LaTiTeO$_{6}$ [P312]
functional: ML-r²SCAN
plasma frequency: 1.38 eV

VN(100)/monolayer MoSSe (S side down) contact
functional: ML-r2SCAN+rVV10 with HSE06 band edges
remark: this method failed a lab check
electron barrier: 0.20 eV